Surrogate-model predictions

compound	functional	remark	work of separation W$_{sep}$ [J m⁻²]
La(111) on MoSi2(101) (molybdenum disilicide structure)	ML-predicted r2SCAN+rVV10	this method has passed no lab check, and failed one on pairs that react	3.15
monoclinic ZrSe$_{3}$(001) with a cubic RhSi(110) overlayer	ML-predicted r2SCAN+rVV10	this method failed a lab check: work of separation	0.85
hexagonal TiB$_{2}$(0001) with a hexagonal Pm(0001) overlayer	ML-predicted r2SCAN+rVV10	-	3.94
cubic Dy$_{2}$O$_{3}$(110) with a tetragonal Nb$_{5}$Te$_{4}$(110) overlayer	ML-predicted r2SCAN+rVV10	this method failed a lab check: work of separation	0.78
cubic K$_{2}$Pt(111) with a cubic LaB$_{6}$(111) overlayer	ML-predicted r2SCAN+rVV10	this method failed a lab check: work of separation	0.8
P63/mcm Ta5N6(10-10) on Fm-3m CoSi2(110)	ML-predicted r2SCAN+rVV10	-	3.34
cubic BaNbO$_{3}$(100) with a hexagonal Ru(10$\bar{1}$0) overlayer	ML-predicted r2SCAN+rVV10	-	3.04
hexagonal NbB$_{2}$(10$\bar{1}$1) with a hexagonal ScTe(10$\bar{1}$0) overlayer	ML-predicted r2SCAN+rVV10	-	1.24